formula; symmetry; functional; ΔEf [eV/atom]
F₂S₂Sr₃; I2₁3; ML-r²SCAN; -3.07
Au₇CaPb₇Pd₁₅Sr; Fm3̄m; ML-r²SCAN; -0.33
CoIr₂₁Rh₁₀Sc₅; P2₁/m; ML-r²SCAN; -0.42
Ru2SnTe3; P-3m1; ML-r2SCAN+rVV10; -0.17
Ag₂S₄SnSr; I222; ML-HSE06; -0.86
Ba₂Ca₄N₂₄Ti₁₅; P4/mmm; ML-r²SCAN; -1.68
CuGa₃Zr₂; P6₃/mmc; ML-r²SCAN; -0.56
F₇K₃Si; Cm; ML-r2SCAN+U; -3.33